Surrogate-model predictions

{"formula": "Cu3VS4 (100) grown on SrTiN2 (001)", "xc": "ML-estimated r²SCAN+rVV10", "work of separation [J/m^2]": 1.32}
{"formula": "TiRe (110) grown on LaPt2 (100)", "xc": "ML-estimated r²SCAN+rVV10", "work of separation [J/m^2]": 3.68}
{"formula": "TlSbTe2 (10-14) grown on MgSe2 (100)", "xc": "ML-estimated r²SCAN+rVV10", "work of separation [J/m^2]": 0.65}
{"formula": "Ni3C (01-12) grown on Ta2Si (112)", "xc": "ML-estimated r²SCAN+rVV10", "work of separation [J/m^2]": 5.45}